non-crystalline In5Ge15As26Se54 by ML-r2SCAN with HSE06's shift (remark: a learned potential made the glass; this method failed a lab check) => predicted E_Tauc 1.45 eV
Ta3Ga2Bi3Cl30 [P21] by ML-r2SCAN+rVV10 => enthalpy of formation -1.45 eV per atom
InxAl1−xP (x = 0.3125)/AlAs1−xPx (x = 0.875) (substrate: GaAs0.0625P0.9375(001)) by ML-HSE06 with spin–orbit coupling (remark: this method failed a lab check) => conduction band step from In0.3125Al0.6875P to AlAs0.125P0.875 -0.11 eV
CsGeBrF2 [P21/m] by ML-r2SCAN+rVV10 => m_e* 0.91 m_e
SrWSiN4 [P1], temperature: 300 by ML-DFT (r2SCAN) => isotope-pure κ_ph at T = 300 K, averaged over directions (BTE, r2SCAN) 2.86 W/m-K
HfZn2/Si (111) Schottky contact, with Ir segregation by ML-r2SCAN with HSE06 band edges (remark: this method failed a lab check) => E_c − E_F at the interface 0.44 eV
Mg2BeZnTe4 [I-42m], Li on Be's site by ML-r2SCAN+rVV10 with HSE06 band edges (remark: further charges may be stable) => (0/1-) acceptor level above the valence band 0.30 eV
SrGa2O4 [Cc] by ML-DFT (r2SCAN) => predicted E_g 3.54 eV
HfS2 monolayer in contact with ZrSiSe by ML-r2SCAN+rVV10 => unrelaxed work of separation W_sep 0.25 J m⁻²
amorphous P70Cr20La10 oxynitride with 19% N by ML-r2SCAN+rVV10 (remark: a learned potential made the glass) => density 3.34 g/cm^3
La4GaBiO [Cmcm] by ML-r2SCAN+rVV10 => predicted E_g 0.00 eV
BaHf0.5Ti0.5O3/Ba0.5Sr0.5Zr0.25Ti0.75O3 on PbHf0.25Sn0.75O3(001) by an ML model of a dielectric-dependent hybrid with spin–orbit coupling (remark: this method failed a lab check) => valence band step from Ba0.5Sr0.5Zr0.25Ti0.75O3 to BaHf0.5Ti0.5O3 -0.22 eV
Mg4Zn2Ge2PbO12 [Ibca] by ML-DFT (r2SCAN) => hole effective mass m_h* 3.20 m_e
Sc3Sn [P63/mmc], (10-12) surface by ML-DFT (r2SCAN) => electron work function 3.38 eV
CuZn (110)/La2SiO5 (100) by ML-r2SCAN+rVV10 with HSE06 band edges => E_c − E_F at the interface 2.75 eV
mullite-type Bi2Ga4O9, (100) surface by ML-DFT (r2SCAN) => VBM depth below vacuum 5.13 eV
Ti3Pd5 [Cmmm] by ML-r2SCAN+rVV10 => enthalpy of formation -0.58 eV per atom
Pu7HfO16 [Immm], oxygen vacancy hopping, path: the easiest by ML-r2SCAN on a learned potential's paths => migration energy barrier 0.64 eV
Hg3Te2S [Imm2] by ML-hybrid DFT (HSE06) => predicted E_g 0.00 eV
Y8CF3Te4 [R-3m] by ML-r2SCAN+rVV10 => shear modulus μ 43.9 GPa
Mg2CdSe3 [Cmc21] by ML-DFT (r2SCAN) => r2SCAN high-frequency relative permittivity 4.78
MgAu7 [Fm-3m], (211) surface by ML-DFT (r2SCAN) => surface energy per unit area 1.02 J m⁻²
In0.5625Ga0.4375As/Al0.375Ga0.625As0.5625Sb0.4375 on InP(001) by ML-HSE06 with spin–orbit coupling (remark: this method failed a lab check) => conduction band step from In0.5625Ga0.4375As to Al0.375Ga0.625As0.5625Sb0.4375 0.80 eV
Sr2Ca3Mg3 [Immm] by ML-DFT (r2SCAN) => incompressibility 20.4 GPa